Estimates for ideal, clean interfaces

With ML-r2SCAN+rVV10, we obtain for AuZn (100) on CsBr (110) (remark: this method failed a lab check: work of separation) a work of separation of 0.42 J/m2. With ML-r2SCAN+rVV10, we obtain for ZnSiN2 (010) on monoclinic HfO2 (10-1) a work of separation of 1.86 J/m2. With ML-r2SCAN+rVV10, we obtain for TiH2 (101) on RuGa2 (001) (remark: this method failed a lab check: work of separation) a work of separation of 2.47 J/m2. With ML-r2SCAN+rVV10, we obtain for P42/mbc SeO2(100) on R-3c Fe2O3(0001) a work of separation of 0.57 J/m2. With ML-r2SCAN+rVV10, we obtain for monoclinic MoTe2 (001) on LuVO4 (100) (remark: this method failed a lab check: work of separation) a work of separation of 0.38 J/m2. Calculations on TbAs (100) on NdS2 (100) with ML-r2SCAN+rVV10 (remark: this method failed a lab check: work of separation) yield a work of separation of 1.32 J/m2. With ML-r2SCAN+rVV10, we obtain for P6/mmm HfB2(10-11) on R-3 ZnTiO3(0001) (remark: this method failed a lab check: work of separation) a work of separation of 1.73 J/m2. Calculations on F-43m NiMnSb(111) on Pm-3m TaIr3(111) with ML-r2SCAN+rVV10 yield a work of separation of 4.03 J/m2. With ML-r2SCAN+rVV10, we obtain for the In2O3 (01−12) (corundum structure)/Fe (110) interface (remark: this method failed a lab check: a work of adhesion's change between two substrates) a work of separation of 2.49 J/m2. Calculations on the TiSi (110) (FeB structure)/In (101) interface with ML-r2SCAN+rVV10 (remark: this method has passed no lab check, and failed one on pairs that react) yield a work of separation of 1.5 J/m2. With ML-r2SCAN+rVV10, we obtain for Pa (110) on Ni3B (010) a work of separation of 5.4 J/m2. With ML-r2SCAN+rVV10, we obtain for Co2MnGa (100) on HfTe3 (001) a work of separation of 1.8 J/m2. Calculations on BaMoO3 (100) on ScPt (110) with ML-r2SCAN+rVV10 yield a work of separation of 2.12 J/m2. Calculations on P63/mmc Ru(10-10) on P63/mmc PtSn(10-11) with ML-r2SCAN+rVV10 yield a work of separation of 3.43 J/m2. Calculations on PbSe (111) on K2O (111) with ML-r2SCAN+rVV10 yield a work of separation of 0.87 J/m2. With ML-r2SCAN+rVV10, we obtain for V8N (110) on Mn2Au (001) a work of separation of 4.02 J/m2. With ML-r2SCAN+rVV10, we obtain for rhombohedral MoS2 (0001) on Ag2ZnSnS4 (001) a work of separation of 0.38 J/m2. With ML-r2SCAN+rVV10, we obtain for Cmcm HfSi2(021) on Pnma TiSi(210) a work of separation of 2.44 J/m2. Calculations on LaSb5O12 (10-14) on trigonal La2O3 (0001) with ML-r2SCAN+rVV10 yield a work of separation of 1.11 J/m2. With ML-r2SCAN+rVV10, we obtain for Ni3N (11-21) on GaS (0001) (remark: this method failed a lab check: work of separation) a work of separation of 0.89 J/m2. Calculations on Pd2Ge (10-10) on Ru (0001) with ML-r2SCAN+rVV10 yield a work of separation of 3.6 J/m2. With ML-r2SCAN+rVV10, we obtain for TiIr3 (110) on NbPd3 (112) a work of separation of 4.54 J/m2. Calculations on P63/mmc Dy(10-10) on P-3m1 SrMg2N2(10-11) with ML-r2SCAN+rVV10 (remark: this method failed a lab check: work of separation) yield a work of separation of 1.44 J/m2. Calculations on RuB2 (001) on TiB (210) with ML-r2SCAN+rVV10 yield a work of separation of 4.36 J/m2. Calculations on V3Sb (110) on Al (111) with ML-r2SCAN+rVV10 yield a work of separation of 4.63 J/m2. Calculations on cubic C (110) on Sr3SiO (100) with ML-r2SCAN+rVV10 yield a work of separation of 1.66 J/m2. Calculations on ScRh3 (100) on hexagonal Co (10-10) with ML-r2SCAN+rVV10 yield a work of separation of 3.97 J/m2. With ML-r2SCAN+rVV10, we obtain for HoTe (100) on Mo3B2 (100) a work of separation of 2.58 J/m2. Calculations on the Mo-terminated Mo2B (001) (CuAl2 structure)/Ti (0001) interface with ML-r2SCAN+rVV10 (remark: this method has passed no lab check, and failed one on pairs that react) yield a work of separation of 5.19 J/m2. Calculations on trigonal Pr2O3 (0001) on CuInS2 (110) with ML-r2SCAN+rVV10 yield a work of separation of 0.89 J/m2. Calculations on RbBr (100) on Ba3V2O8 (01-12) with ML-r2SCAN+rVV10 yield a work of separation of 0.36 J/m2. With ML-r2SCAN+rVV10, we obtain for TaO2 (110) on Bi2Se3 (0001) (remark: this method failed a lab check: work of separation) a work of separation of 0.62 J/m2.